Estimates, from a fitted model

Columns: ML-estimated elastic constant c11 [GPa]; ML-estimated average atomic volume [Å³]; ML-estimated linear thermal expansion coefficient [ppm/°C]; ML-estimated formation enthalpy [eV per atom]
SmV5Sn5Rh2 is 210 18.07 11 -0.37
Nb3.73Pt0.27 is 270 17.72 8.0 -0.11
Y0.9Pb0.1 is 74 31.9 11 -0.29
NaSc6Fe4O14 is 230 11.72 7.5 -2.95
Ta0.47Ti0.53 is 170 17.76 6.9 -0.01
Cu0.8Au0.2 is 190 12.85 15 -0.05
NiRu4Sb12 (Im-3, cubic) is 190 22.1 10 -0.22
BaF7Ga2I is 71 17.20 18 -3.00
CuF5Na3 is 80 12.36 24 -2.63
Cl6K3Tl is 25 29.4 37 -1.70
Mn0.9Nb2.1 is 290 16.13 7.9 -0.05
Fe0.89Co0.11 is 220 11.84 12 -0.02
AsH6K is 22 13.65 34 -0.03
Li0.44Fe1.56HSeO is 110 13.04 16 -0.92
CaPbO3 is 220 13.69 11 -1.99
Ba6ReO8 (Fm-3m) is 130 19.15 12 -2.73
O11Rb2SeTi2Zn3 is 140 14.58 13 -2.18
Mg0.85Mn0.15O2H2 is 130 8.18 16 -1.80
LiMoNaO4 is 90 13.09 23 -2.23
Hf0.7Ho0.3S1.909 (Fm-3m, cubic) is 120 22.2 10 -1.92
Cr0.77Fe0.23 is 340 11.93 10 0.08
Nb0.44Mo0.56 is 370 16.52 6.4 -0.11
MoPdV is 340 14.58 9 -0.13
AsLaMgO is 160 20.0 12 -2.29